As7 O43 Se1 Sn7 V7 Zr1 (P21/c) by ML-r2SCAN -> hole mass 6.5 m_e
Cr1 O4 Tl2 (I-4) by ML-r2SCAN -> hole mass 1.75 m_e
Co2 Ge1 S2 Se1 (C2/m) by ML-r2SCAN -> hole mass 0.52 m_e
TlAgIrF6 (C2) by ML-r2SCAN -> hole mass 7.8 m_e
Al1 Br3 N1 S1 (P21/c) by ML-r²SCAN+rVV10 -> hole mass 5.3 m_e
Ga1 In2 La1 Po6 (C2/c) by ML-r²SCAN+rVV10 -> hole mass 0.53 m_e
Mo1 P8 Sr8 Ti1 (P42/nmc) by ML-r²SCAN+rVV10 -> hole mass 2.27 m_e
Cl6 Cu1 Li2 Mn1 (P63mc) by ML-r²SCAN+U -> hole mass 3.4 m_e